Estimates for ideal, clean interfaces

Calculations on the MoN(101̄0)/LiH(100) interface with ML-predicted r2SCAN+rVV10 (remark: this method failed a lab check: work of separation) yield a W_sep of 1.5 J m-2.
Calculations on Pbam Y4C5(010) on P-3m1 Sc2C(10-10) with ML-predicted r2SCAN+rVV10 yield a W_sep of 2.5 J m-2.
With ML-predicted r2SCAN+rVV10, we obtain for the SrMg(111)/Pt(100) interface a W_sep of 4.1 J m-2.
With ML-predicted r2SCAN+rVV10, we obtain for Imm2 Cu2SnTe3(010) on Pm-3m RbCaF3(110) (remark: this method failed a lab check: work of separation) a W_sep of 0.5 J m-2.
Calculations on Cmcm BaPd(010) on Pm-3m HoTl(110) with ML-predicted r2SCAN+rVV10 yield a W_sep of 1.2 J m-2.
Calculations on La(001) on Ni2B(112) (CuAl2 structure) with ML-predicted r2SCAN+rVV10 (remark: this method has passed no lab check, and failed one on pairs that react) yield a W_sep of 3.8 J m-2.
Calculations on the Ti₃O(101̄0)/TiSe₂(0001) interface with ML-predicted r2SCAN+rVV10 yield a W_sep of 2.1 J m-2.
With ML-predicted r2SCAN+rVV10, we obtain for Fm-3m ZrC(100) on Fm-3m PbSe(100) (remark: this method failed a lab check: work of separation) a W_sep of 0.7 J m-2.
Calculations on the TaSe₃(001)/WTe₂(001) interface with ML-predicted r2SCAN+rVV10 yield a W_sep of 0.3 J m-2.
Calculations on the CuSe₂(010)/SrSn₂As₂(0001) interface with ML-predicted r2SCAN+rVV10 yield a W_sep of 0.4 J m-2.
With ML-predicted r2SCAN+rVV10, we obtain for a film of Co(0001) on scheelite-type CaWO₄(112) (remark: this method failed a lab check: a work of adhesion's change between two substrates) a W_sep of 0.8 J m-2.
Calculations on P213 RhSi(100) on Immm Na2PtO2(001) with ML-predicted r2SCAN+rVV10 (remark: this method failed a lab check: work of separation) yield a W_sep of 0.8 J m-2.
Calculations on the SnSe₂(0001)/SnO₂(100) interface with ML-predicted r2SCAN+rVV10 yield a W_sep of 0.3 J m-2.
Calculations on the Ta₂Se(001)/CaHBr(001) interface with ML-predicted r2SCAN+rVV10 (remark: this method failed a lab check: work of separation) yield a W_sep of 0.2 J m-2.
Calculations on the Tc(101̄0)/Ta₂Ni(110) interface with ML-predicted r2SCAN+rVV10 yield a W_sep of 5.9 J m-2.
Calculations on the CoSn₂(101)/NaBr(100) interface with ML-predicted r2SCAN+rVV10 (remark: this method failed a lab check: work of separation) yield a W_sep of 0.3 J m-2.
Calculations on P63/mmc Hf(0001) on Fm-3m Yb(110) with ML-predicted r2SCAN+rVV10 yield a W_sep of 2 J m-2.
Calculations on the cubic GaN(110)/MgB₄(101) interface with ML-predicted r2SCAN+rVV10 yield a W_sep of 2.6 J m-2.
Calculations on the Rh₂P(111)/cubic ZnS(111)B interface with ML-predicted r2SCAN+rVV10 (remark: this method failed a lab check: work of separation) yield a W_sep of 1.7 J m-2.
Calculations on the ErMg(110)/CaWO₄(001) interface with ML-predicted r2SCAN+rVV10 (remark: this method failed a lab check: work of separation) yield a W_sep of 1.5 J m-2.
With ML-predicted r2SCAN+rVV10, we obtain for the Ta₂Ni(101)/HfC(100) interface a W_sep of 3.5 J m-2.
Calculations on the ScNbO₄(110)/RbLuSe₂(101̄4) interface with ML-predicted r2SCAN+rVV10 yield a W_sep of 0.6 J m-2.
Calculations on the ZrTe(112̄0)/YZn(111) interface with ML-predicted r2SCAN+rVV10 yield a W_sep of 1.9 J m-2.
With ML-predicted r2SCAN+rVV10, we obtain for the MgCu₂(100)/Pt₅Se₄(001) interface a W_sep of 2 J m-2.
With ML-predicted r2SCAN+rVV10, we obtain for R-3c LaAlO3(11-20) on Pnma NdRhO3(100) a W_sep of 3.5 J m-2.
Calculations on the PtSb(101̄0)/CuGaSe₂(110) interface with ML-predicted r2SCAN+rVV10 (remark: this method failed a lab check: work of separation) yield a W_sep of 0.7 J m-2.
With ML-predicted r2SCAN+rVV10, we obtain for P21/c Co2Al9(001) on I-42d ZnSnSb2(100) (remark: this method failed a lab check: work of separation) a W_sep of 1.4 J m-2.
Calculations on the tetragonal YSi₂(103)/AlNbO₄(001) interface with ML-predicted r2SCAN+rVV10 (remark: this method failed a lab check: work of separation) yield a W_sep of 0.5 J m-2.
With ML-predicted r2SCAN+rVV10, we obtain for the SrO(100)/PrOI(001) interface a W_sep of 0.2 J m-2.
With ML-predicted r2SCAN+rVV10, we obtain for a film of K(110) on β-NaFeO2-type LiGaO₂(010) (remark: this method failed a lab check: a work of adhesion's change between two substrates) a W_sep of 0.7 J m-2.
With ML-predicted r2SCAN+rVV10, we obtain for Fd-3m YRh2(100) on P63/mcm Ti5Si3(0001) a W_sep of 4.4 J m-2.
With ML-predicted r2SCAN+rVV10, we obtain for the IrO₂(110)/AgCl(100) interface (remark: this method failed a lab check: work of separation) a W_sep of 1.2 J m-2.